Calculated results with some random noise added

polar orthorhombic hafnium oxide [Pca21, orthorhombic], N_O–Sr_Hf pair by approximate HSE06 → binding energy (N_O (q = +3) + Sr_Hf (q = -2) → (N_O–Sr_Hf) (q = +1), isolated defects minus complex) 1.36 eV
hafnon (hafnium silicate), Si_Hf–Y_Hf pair by approximate HSE06 → ε(2-/-) − Ev 5.05 eV
molybdenite (molybdenum disulfide) [P63/mmc, hexagonal], Nb_Mo–P_S pair by approximate HSE06 → binding energy (Nb_Mo (q = -1) + P_S (q = -1) + 2 h⁺ → (Nb_Mo–P_S) (q = 0), isolated defects minus complex) -0.09 eV
θ-alumina [C2/m, monoclinic], Mg_Al–Si_Al pair by approximate HSE06 → ε(2-/0) − Ev 6.79 eV
tetragonal germanium dioxide, Al_Ge–F_O pair by approximate HSE06 → binding energy (EF at the CBM, isolated defects minus complex) 0.59 eV
aluminum nitride (AlN), Hf_Al–O_N pair by approximate HSE06 → binding energy (EF at midgap, isolated defects minus complex) -0.62 eV
hexagonal boron nitride, Be_B–C_B pair by approximate HSE06 → binding energy (EF at the VBM, isolated defects minus complex) 1.05 eV
monoclinic HZO (HfZrO4) [Pc, monoclinic], La_Hf–Sc_Hf pair, ordered arrangement of the alloy atoms by approximate HSE06 (remark: the host may rearrange around La_Hf–Sc_Hf(+2); the host may rearrange around La_Hf(+1); the host may rearrange around Sc_Hf(+1)) → binding energy (La_Hf (q = +1) + Sc_Hf (q = +1) → (La_Hf–Sc_Hf) (q = +2), isolated defects minus complex) 1.08 eV
gallium nitride (GaN), C_Ga–P_N pair by approximate HSE06 (remark: C_Ga–P_N(+5) may not be converged; C_Ga–P_N can rearrange into a lower defect) → binding energy (C_Ga (q = +2) + P_N (q = +1) + 2 h⁺ → (C_Ga–P_N) (q = +5), isolated defects minus complex) 2.43 eV
β-silicon nitride, Va_Si–O_i pair by approximate HSE06 (remark: the host may rearrange around v_Si–O_i(-5); v_Si–O_i(-5) may not be converged; the host may rearrange around v_Si–O_i(-6); v_Si–O_i(-6) may not be converged; v_Si–O_i can rearrange into a lower defect) → Ec − ε(6-/5-) 1.59 eV
gallium arsenide (GaAs), B_Ga–Cu_Ga pair by approximate HSE06 → binding energy (B_Ga (q = 0) + Cu_Ga (q = -1) → (B_Ga–Cu_Ga) (q = -1), isolated defects minus complex) -0.26 eV
4H-silicon carbide, Si_C–F_i pair by approximate HSE06 → binding energy (EF at the CBM, isolated defects minus complex) 0.69 eV
gallium phosphide (GaP), interstitial nitrogen diffusion, neutral charge state, unpaired electrons: 1 by approximate r2SCAN → migration barrier in all three dimensions 1.57 eV
monoclinic gallium oxide, point defect Mo_Ga by approximate HSE06 → ε(0/+) − Ev 3.4 eV
silicon (Si), In_Si–Te_Si pair by approximate HSE06 → binding energy (In_Si (q = -1) + Te_Si (q = +1) → (In_Si–Te_Si) (q = 0), isolated defects minus complex) 1 eV
rhodium (Rh), diffusion of rhodium-site platinum via rhodium vacancies by approximate r2SCAN → migration barrier in all three dimensions 1.63 eV
monoclinic ZrO2 [P21/c], Si on Zr's site next to interstitial O by approximate HSE06 (remark: the host may rearrange around Si_Zr–O_i(+2)) → binding energy (Fermi level at the host's own trapped hole's level, isolated defects minus complex) 0.71 eV